ML-r2SCAN, quasi-harmonic to first order predicts that TiTa2Bi [P4/nmm] has an α$_{V}$/3 at room temperature (r2SCAN) of 10.9 ×10⁻⁶ K⁻¹.
ML-r2SCAN, quasi-harmonic to first order gives La$_{2}$CoAgN [P4/mmm, #123] an α$_{V}$/3 at room temperature (r2SCAN) of 9.8 ×10⁻⁶ K⁻¹.
ML-r²SCAN predicts that Na$_{2}$TiP$_{2}$ [Ibam, #72] has a direction-averaged coefficient of linear thermal expansion (CLTE) at room temperature of 21.2 ×10⁻⁶ K⁻¹.
ML-r2SCAN, quasi-harmonic to first order gives BaCsO$_{3}$ [Pm$\bar{3}$m, #221] an α$_{V}$/3 at room temperature (r2SCAN) of 24.9 ×10⁻⁶ K⁻¹.
ML-r2SCAN, quasi-harmonic to first order predicts that BeTi$_{2}$O$_{5}$ [Cmcm, #63] has an α$_{V}$/3 at room temperature (r2SCAN) of 6.2 ×10⁻⁶ K⁻¹.
ML-r2SCAN, quasi-harmonic to first order predicts that WRhSi [Pnma, #62] has an α$_{V}$/3 at room temperature (r2SCAN) of 6.6 ×10⁻⁶ K⁻¹.
ML-r2SCAN, quasi-harmonic to first order gives La$_{5}$Pd$_{3}$ [I4/mcm, #140] an α$_{V}$/3 at room temperature (r2SCAN) of 12.8 ×10⁻⁶ K⁻¹.
ML-r²SCAN predicts that Cu2BeSiS4 [Pmn21] has a direction-averaged coefficient of linear thermal expansion (CLTE) at room temperature of 9.7 ×10⁻⁶ K⁻¹.
ML-r2SCAN, quasi-harmonic to first order predicts that MnFe$_{2}$Ge$_{3}$ [P2$_{1}$, #4] has an α$_{V}$/3 at room temperature (r2SCAN) of 18.9 ×10⁻⁶ K⁻¹.
ML-r²SCAN gives Al$_{2}$CaN [P6$_{3}$/mmc, #194] a direction-averaged coefficient of linear thermal expansion (CLTE) at room temperature of 11.7 ×10⁻⁶ K⁻¹.
ML-r2SCAN+rVV10, quasi-harmonic to first order predicts that CdGaAsS [I$\bar{4}$2m, #121] has an α$_{V}$/3 at room temperature (r2SCAN) of 5.6 ×10⁻⁶ K⁻¹.
ML-r2SCAN, quasi-harmonic to first order gives Sr$_{2}$TaN$_{3}$ [C2/c, #15] an α$_{V}$/3 at room temperature (r2SCAN) of 9.9 ×10⁻⁶ K⁻¹.
ML-r2SCAN, quasi-harmonic to first order gives Sn$_{3}$Ge [P$\bar{4}$m2, #115] an α$_{V}$/3 at room temperature (r2SCAN) of 6.6 ×10⁻⁶ K⁻¹.
ML-r2SCAN, quasi-harmonic to first order predicts that Fe$_{5}$O$_{2}$ [Imm2, #44] has an α$_{V}$/3 at room temperature (r2SCAN) of 10.9 ×10⁻⁶ K⁻¹.
ML-r2SCAN, quasi-harmonic to first order predicts that MgCu3 [P63/mmc] has an α$_{V}$/3 at room temperature (r2SCAN) of 17.8 ×10⁻⁶ K⁻¹.
ML-r2SCAN, quasi-harmonic to first order predicts that Gd$_{3}$LaO$_{6}$ [R$\bar{3}$, #148] has an α$_{V}$/3 at room temperature (r2SCAN) of 6.8 ×10⁻⁶ K⁻¹.
ML-r2SCAN, quasi-harmonic to first order predicts that LaV$_{4}$Ni$_{4}$B$_{12}$ [C2/m, #12] has an α$_{V}$/3 at room temperature (r2SCAN) of 6.9 ×10⁻⁶ K⁻¹.
ML-r2SCAN, quasi-harmonic to first order gives Gd$_{3}$AcO$_{6}$ [Cmc2$_{1}$, #36] an α$_{V}$/3 at room temperature (r2SCAN) of 8.9 ×10⁻⁶ K⁻¹.
ML-r2SCAN, quasi-harmonic to first order gives Au13Fe3 [Amm2] an α$_{V}$/3 at room temperature (r2SCAN) of 17.0 ×10⁻⁶ K⁻¹.
ML-r2SCAN, quasi-harmonic to first order predicts that Ge$_{3}$W$_{2}$O$_{12}$ [Pbcn, #60] has an α$_{V}$/3 at room temperature (r2SCAN) of 3.4 ×10⁻⁶ K⁻¹.
ML-r2SCAN, quasi-harmonic to first order predicts that Sr3GeO5 [R3m] has an α$_{V}$/3 at room temperature (r2SCAN) of 10.4 ×10⁻⁶ K⁻¹.
ML-r2SCAN, quasi-harmonic to first order gives Y4Co2In5 [P2/m] an α$_{V}$/3 at room temperature (r2SCAN) of 13.6 ×10⁻⁶ K⁻¹.
ML-r²SCAN gives YPd$_{2}$In [P$\bar{4}$m2, #115] a direction-averaged coefficient of linear thermal expansion (CLTE) at room temperature of 14.6 ×10⁻⁶ K⁻¹.
ML-r2SCAN, quasi-harmonic to first order predicts that NiP$_{2}$ [Pa$\bar{3}$, #205] has an α$_{V}$/3 at room temperature (r2SCAN) of 7.3 ×10⁻⁶ K⁻¹.
ML-r2SCAN, quasi-harmonic to first order gives Sc$_{3}$GaB [Pm$\bar{3}$m, #221] an α$_{V}$/3 at room temperature (r2SCAN) of 9.1 ×10⁻⁶ K⁻¹.
ML-r2SCAN, quasi-harmonic to first order gives HfSn [P2$_{1}$3, #198] an α$_{V}$/3 at room temperature (r2SCAN) of 10.5 ×10⁻⁶ K⁻¹.
ML-r2SCAN, quasi-harmonic to first order predicts that LaNbO$_{4}$ [I4$_{1}$/amd, #141] has an α$_{V}$/3 at room temperature (r2SCAN) of 2.7 ×10⁻⁶ K⁻¹.
ML-r2SCAN, quasi-harmonic to first order gives TlGaTe$_{2}$ [P3c1, #158] an α$_{V}$/3 at room temperature (r2SCAN) of 17.3 ×10⁻⁶ K⁻¹.
ML-r²SCAN gives SrHgGe2P4 [I-4] a direction-averaged coefficient of linear thermal expansion (CLTE) at room temperature of 9.8 ×10⁻⁶ K⁻¹.
ML-r²SCAN gives Mg$_{7}$Cd$_{3}$O$_{10}$ [P4/mmm, #123] a direction-averaged coefficient of linear thermal expansion (CLTE) at room temperature of 12.1 ×10⁻⁶ K⁻¹.
ML-r²SCAN gives Ca$_{10}$SnAs$_{8}$SO$_{31}$ [P2$_{1}$/c, #14] a direction-averaged coefficient of linear thermal expansion (CLTE) at room temperature of 9.5 ×10⁻⁶ K⁻¹.
ML-r2SCAN, quasi-harmonic to first order gives MoSiP$_{3}$O$_{11}$ [R$\bar{3}$c, #167] an α$_{V}$/3 at room temperature (r2SCAN) of 6.1 ×10⁻⁶ K⁻¹.